Machine-learning estimates, not calculations

* Fm-3m InTe(110) on F-43m CuI(100): ML-r2SCAN+rVV10 (remark: this method failed a lab check: work of separation) work of separation (WoS) 0.6 J/m^2
* cubic cobalt disilicide (110)/tetragonal trinickel phosphide (100) junction: ML-r2SCAN+rVV10 work of separation (WoS) 3.4 J/m^2
* cubic lead titanate (100)/rock-salt lithium fluoride (100) junction: ML-r2SCAN+rVV10 work of separation (WoS) 1.3 J/m^2
* hexagonal PtSn(10-10)/fcc aluminum(100) junction: ML-r2SCAN+rVV10 work of separation (WoS) 2 J/m^2
* rhombohedral Sb2TeSe2(0001)/rhombohedral molybdenum disulfide (0001) junction: ML-r2SCAN+rVV10 work of separation (WoS) 0.3 J/m^2
* Pm-3m K3AuO(110) on P42/nmc HfO2(100): ML-r2SCAN+rVV10 work of separation (WoS) 1.4 J/m^2
* rhombohedral PtTe(0001)/rock-salt thulium nitride (100) junction: ML-r2SCAN+rVV10 (remark: this method failed a lab check: work of separation) work of separation (WoS) 0.8 J/m^2
* I4/mmm TiH2(112) on Fm-3m CsH(110): ML-r2SCAN+rVV10 (remark: this method failed a lab check: work of separation) work of separation (WoS) 1 J/m^2